Estimates, from a fitted model

For each compound: ML-estimated highest zone-center phonon frequency [cm⁻¹]; ML-estimated atomic volume [Å³]; ML-estimated thermal conductivity [W m⁻¹ K⁻¹]; ML-estimated formation enthalpy [eV/atom]
Ti0.03AgP2Ru0.97O8: 1200, 12.5, 2.71, -1.8
CdLiAs: 260, 20, 4.37, -0.55
CuFeTmSrO5: 670, 12.0, 4.10, -2.5
CeSi3: 380, 18.3, 18.0, -0.54
Ga5C3N (No. 194): 900, 12.4, 7.2, 0.03
AgBF7: 970, 13.1, 2.13, -1.8
As0.17O3Sb1.83: 770, 16.4, 1.46, -1.4
CsNb(GeS3)3: 500, 26, 0.91, -0.75